Surrogate-model predictions

1. Fm-3m Ca(111) on Cmcm Pd3Te2(110): ML-predicted r2SCAN+rVV10 work of separation W_sep 2.4 J/m2
2. orthorhombic Cu3Ge(001) deposited on hexagonal NbN(10-10): ML-predicted r2SCAN+rVV10 work of separation W_sep 1.5 J/m2